the InGaP (31.25% In)/Al₀.₆₈₇₅Ga₀.₃₁₂₅As₀.₅₆₂₅P₀.₄₃₇₅ heterojunction, coherently strained to (001)-oriented Zn₀.₈₇₅Cd₀.₁₂₅Se was studied in ML-HSE06+SOC (remark: this method failed a lab check), where its VBO (In₀.₃₁₂₅Ga₀.₆₈₇₅P relative to Al₀.₆₈₇₅Ga₀.₃₁₂₅As₀.₅₆₂₅P₀.₄₃₇₅) equals 0.11 eV.

HfSn [P2₁3, No. 198] was studied in ML-DFT-r2SCAN, where its estimated band gap Eg equals 0.00 eV.

Within ML-DFT-HSE06, BaAlCr₂O₈ [P-3, No. 147] is found to have an estimated band gap Eg of 0.08 eV.

LiScS2 [Pmmn] was studied in ML-DFT-HSE06, where its estimated band gap Eg equals 2.44 eV.

CoRh6Ir5 [Immm] was studied in ML-DFT-r2SCAN, where its E_f equals 0.01 eV/atom.

Within ML-r²SCAN+rVV10, Ba₂SiTe₄ [Ama2, No. 40] is found to have an estimated band gap Eg of 1.54 eV.

Cu₂GeO₅ [R-3m, No. 166] (at T = 300 K) was studied in ML-DFT-r2SCAN, where its isotopically pure κph equals 16.5 W/mK.

Within ML-DFT-r2SCAN, 58.7HfO₂·20Nb₂O₅·13.3Y₂O₃·8ZrO₂ glass (remark: a learned potential made the glass) is found to have a DC dielectric constant of 20.8.